Q: What does ML-r2SCAN give for Cs5Mg4Ga (Ia-3)?
A: The colour CIELAB (L*) is 72.8.

Q: What does ML-r2SCAN give for CaMgGe$_{2}$Cu$_{2}$ (No. 164)?
A: The colour CIELAB (L*) is 67.4.

Q: What does ML-r2SCAN give for MgSi$_{32}$Ag$_{3}$ (No. 139)?
A: The colour CIELAB (L*) is 69.7.

Q: What does ML-r2SCAN give for ZrCaSi$_{2}$Sb$_{2}$ (No. 99)?
A: The colour CIELAB (L*) is 75.3.

Q: What does ML-r2SCAN give for VPd2Ir (I-4m2)?
A: The colour CIELAB (L*) is 85.3.

Task: estimate the ML-r2SCAN result for U$_{8}$Ge$_{3}$AsTe$_{4}$ (No. 166).
Answer: colour CIELAB (L*) 66.2

Q: What does ML-r2SCAN give for GaYGe (No. 43)?
A: The colour CIELAB (L*) is 77.7.

Q: What does ML-r2SCAN give for AlNbAsO (No. 129)?
A: The colour CIELAB (L*) is 73.5.

Q: What does ML-r2SCAN give for PdNi$_{2}$V (No. 2)?
A: The colour CIELAB (L*) is 85.6.

Task: estimate the ML-r2SCAN result for Co$_{4}$AsP$_{10}$ (No. 160).
Answer: colour CIELAB (L*) 73.1

Q: What does ML-r2SCAN give for Cs$_{2}$SbMo$_{3}$O$_{12}$ (No. 166)?
A: The colour CIELAB (L*) is 43.4.

Q: What does ML-r2SCAN give for Au$_{4}$Rh (No. 12)?
A: The colour CIELAB (L*) is 83.9.

Task: estimate the ML-r2SCAN result for Rh$_{4}$ZnTi$_{6}$Zr$_{48}$ (No. 8).
Answer: colour CIELAB (L*) 81.3

Q: What does ML-r2SCAN give for CaYRh2 (Fm-3m)?
A: The colour CIELAB (L*) is 75.1.

Task: estimate the ML-r2SCAN+rVV10 result for Au$_{4}$Sr$_{3}$As$_{4}$ (No. 12).
Answer: colour CIELAB (L*) 72.0

Task: estimate the ML-r2SCAN result for BaCaAs$_{2}$Ru$_{6}$Rh$_{4}$ (No. 119).
Answer: colour CIELAB (L*) 81.6